Q: What does ML-r2SCAN+rVV10 with HSE06 band edges give for the TmOI(001)/SrSnO₃(010) heterojunction (remark: 4f levels left out)?
A: The conduction offset (film less substrate) is 0.10 eV.

Q: What does ML-r2SCAN+rVV10 with HSE06 band edges give for the MgF₂(110)/Ge(100) heterojunction?
A: The conduction offset (film less substrate) is 2.09 eV.

Task: estimate the ML-r2SCAN+rVV10 with HSE06 band edges result for the PbBrF(001)/IrP₃(100) heterojunction.
Answer: conduction offset (film less substrate) 0.02 eV

Q: What does ML-r2SCAN+rVV10 with HSE06 band edges give for I41/amd Mg2NF(001) on P-3m1 Ba5Ta4O15(0001)?
A: The conduction offset (film less substrate) is 1.81 eV.

Q: What does ML-r2SCAN+rVV10 with HSE06 band edges give for the La₂O₂Te(101)/RbHoSe₂(0001) heterojunction, fit 2 (remark: 4f levels left out)?
A: The conduction offset (film less substrate) is 0.54 eV.

Task: estimate the ML-r2SCAN+rVV10 with HSE06 band edges result for Pnma PbCl2(001) on Cmc21 Si2N2O(010).
Answer: conduction offset (film less substrate) -3.18 eV

Q: What does ML-r2SCAN+rVV10 with HSE06 band edges give for P-3m1 MgBr2(0001) on F-43m GaSb(110)?
A: The conduction offset (film less substrate) is 1.47 eV.

Task: estimate the ML-r2SCAN+rVV10 with HSE06 band edges result for the SrTiO₃(100)/Sr₃SiO(001) heterojunction, fit 2.
Answer: conduction offset (film less substrate) -0.69 eV

Task: estimate the ML-r2SCAN+rVV10 with HSE06 band edges result for P-62m SrP(10-10) on Pm-3m BaZrO3(110).
Answer: conduction offset (film less substrate) -0.07 eV

Q: What does ML-r2SCAN+rVV10 with HSE06 band edges give for the BaZrO₃(100)/SrSnO₃(010) heterojunction?
A: The conduction offset (film less substrate) is 1.33 eV.

Task: estimate the ML-r2SCAN+rVV10 with HSE06 band edges result for the ferroelectric orthorhombic HfO₂(100)/Ge(110) heterojunction.
Answer: conduction offset (film less substrate) 1.03 eV

Task: estimate the ML-r2SCAN+rVV10 with HSE06 band edges result for F-43m CdS(110) on Fm-3m K2Te(110).
Answer: conduction offset (film less substrate) -1.08 eV

Task: estimate the ML-r2SCAN+rVV10 with HSE06 band edges result for P21/m TiS3(10-1) on Fd-3m Si(111).
Answer: conduction offset (film less substrate) 0.10 eV

Task: estimate the ML-r2SCAN+rVV10 with HSE06 band edges result for the Na₂O(110)/CuGaSe₂(101) heterojunction.
Answer: conduction offset (film less substrate) 0.73 eV

Task: estimate the ML-r2SCAN+rVV10 with HSE06 band edges result for the Sb₂Se₃(100)/Ca₄P₂O(001) heterojunction.
Answer: conduction offset (film less substrate) -1.19 eV

Q: What does ML-r2SCAN+rVV10 with HSE06 band edges give for the cubic C(100)/NdSe₂(100) heterojunction (remark: 4f levels left out)?
A: The conduction offset (film less substrate) is 4.07 eV.

Task: estimate the ML-r2SCAN+rVV10 with HSE06 band edges result for I-42d CuInTe2(110) on Fd-3m Ge(110), fit 2.
Answer: conduction offset (film less substrate) -0.42 eV

Q: What does ML-r2SCAN+rVV10 with HSE06 band edges give for the NaF(100)/PbSe(100) heterojunction?
A: The conduction offset (film less substrate) is 4.07 eV.

Q: What does ML-r2SCAN+rVV10 with HSE06 band edges give for the Cr₂O₃(011̄2)/RuGa₂(001) heterojunction?
A: The conduction offset (film less substrate) is 1.10 eV.

Q: What does ML-r2SCAN+rVV10 with HSE06 band edges give for the K₃OI(110)/Lu₂O₃(110) heterojunction?
A: The conduction offset (film less substrate) is -1.55 eV.

Task: estimate the ML-r2SCAN+rVV10 with HSE06 band edges result for R-3m NaHoS2(0001) on C2/c Y2SiO5(11-1) (remark: 4f levels left out).
Answer: conduction offset (film less substrate) -1.58 eV

Q: What does ML-r2SCAN+rVV10 with HSE06 band edges give for Pbam PbZrO3(001) on P63/mmc Sc2O2S(0001)?
A: The conduction offset (film less substrate) is -0.42 eV.

Task: estimate the ML-r2SCAN+rVV10 with HSE06 band edges result for the Dy₂O₂Te(102)/BaZnOS(011) heterojunction (remark: 4f levels left out).
Answer: conduction offset (film less substrate) -0.58 eV

Q: What does ML-r2SCAN+rVV10 with HSE06 band edges give for the SrGeO₃(101̄)/TiO₂(112) [I4₁/amd] heterojunction?
A: The conduction offset (film less substrate) is 1.09 eV.